Predictions of a model fitted to DFT for possibly hypothetical materials (not simulated directly).

We ran ML-r²SCAN with HSE06 band edges on LaPd5 on BeTe(001) (remark: this method failed a lab check) and found that its electron barrier is 1.86 eV.
We ran ML-r²SCAN with HSE06 band edges on ZnO(0001) covered by MgPd (remark: this method failed a lab check) and found that its electron barrier is -0.30 eV.
We ran ML-r²SCAN with HSE06 band edges on SiGe(110) covered by IrO₂ (remark: this method failed a lab check) and found that its electron barrier is 0.64 eV.
We ran ML-r²SCAN with HSE06 band edges on TiPt8 on 4H-SiC(0001) (remark: this method failed a lab check) and found that its electron barrier is 1.96 eV.
We ran ML-r²SCAN with HSE06 band edges on Sc3Au4 on In2AsP(110) (remark: this method failed a lab check) and found that its electron barrier is -0.22 eV.
We ran ML-r²SCAN with HSE06 band edges on Si(110) covered by VGe₂, with B segregation (remark: this method failed a lab check) and found that its electron barrier is 0.62 eV.
We ran ML-r²SCAN with HSE06 band edges on VRh on diamond(111) (remark: this method failed a lab check) and found that its electron barrier is 3.94 eV.
When β-Ga₂O₃(2̄01) covered by Sc₃CoC₄ is calculated with ML-r²SCAN with HSE06 band edges (remark: this method failed a lab check), the electron barrier is -0.32 eV.
We ran ML-r²SCAN with HSE06 band edges on CdZnTe₂(001) covered by Pd₂Ga (remark: this method failed a lab check) and found that its electron barrier is 0.73 eV.
We ran ML-r²SCAN with HSE06 band edges on ZnTe(001) covered by Rh₂Ge (remark: this method failed a lab check) and found that its electron barrier is 1.38 eV.
We ran ML-r²SCAN with HSE06 band edges on BAs(001) covered by TaRu (remark: this method failed a lab check) and found that its electron barrier is 1.28 eV.
When MgIr2 on ZnO(10-10) is calculated with ML-r²SCAN with HSE06 band edges (remark: this method failed a lab check), the electron barrier is -0.09 eV.
We ran ML-r²SCAN with HSE06 band edges on Pd5In3 on GaN(000-1) (remark: this method failed a lab check) and found that its electron barrier is 2.18 eV.
We ran ML-r²SCAN with HSE06 band edges on AlN(0001̄) covered by PdGe (remark: this method failed a lab check) and found that its electron barrier is 3.00 eV.
When 4H-SiC(0001̄) covered by Ti₃Au is calculated with ML-r²SCAN with HSE06 band edges (remark: this method failed a lab check), the electron barrier is 1.04 eV.
When β-Ga₂O₃(001) covered by FeGe is calculated with ML-r²SCAN with HSE06 band edges (remark: this method failed a lab check), the electron barrier is 0.79 eV.
We ran ML-r²SCAN with HSE06 band edges on Pd3Sn on AlGaN2(0001) (remark: this method failed a lab check) and found that its electron barrier is 1.90 eV.
We ran ML-r²SCAN with HSE06 band edges on 3C-SiC(001) covered by Pt₃Si (remark: this method failed a lab check) and found that its electron barrier is 0.64 eV.
We ran ML-r²SCAN with HSE06 band edges on 3C-SiC(001) covered by Ga (remark: this method failed a lab check) and found that its electron barrier is 0.48 eV.
We ran ML-r²SCAN with HSE06 band edges on CdTe(110) covered by LaRh₃ (remark: this method failed a lab check) and found that its electron barrier is -0.11 eV.
When AuPb2 on CdTe(110) is calculated with ML-r²SCAN with HSE06 band edges (remark: this method failed a lab check), the electron barrier is 0.29 eV.
We ran ML-r²SCAN with HSE06 band edges on NbB on AlN(000-1) (remark: this method failed a lab check) and found that its electron barrier is 1.98 eV.
We ran ML-r²SCAN with HSE06 band edges on 3C-SiC(001) covered by RuSb (remark: this method failed a lab check) and found that its electron barrier is 0.59 eV.
We ran ML-r²SCAN with HSE06 band edges on AlGaN₂(0001̄) covered by LaGe (remark: this method failed a lab check) and found that its electron barrier is 2.16 eV.